A fitted model's guesses for possibly hypothetical materials:

AgSe2O7 [P-1] was studied in ML-DFT (r2SCAN), where its highest phonon frequency equals 969 cm-1. Within ML-DFT (r2SCAN), tetragonal CoPd$_8$Ru$_2$Se$_{17}$ [I4/mmm] is found to have an interband ε2 (5 eV) of 4.64.